ML-r²SCAN gives monoclinic Al11 Cu1 Y1 (C2/m) an imaginary part of the dielectric function at 633 nm of 29.6.

ML-r²SCAN+rVV10 gives the neutral point defect v_Se in monoclinic In2 Se2 Te3 (Cm) a ΔM_tot per vacancy of -0.001 Bohr magnetons.